ML estimates for real and hypothetical materials (not simulated directly).

Within ML-r2SCAN meta-GGA, a neutral nitrogen vacancy in V10Mo6N15 (P4/mmm) (nitrogen chemical potential at its upper limit) is found to have a defect formation energy of 0.7 eV.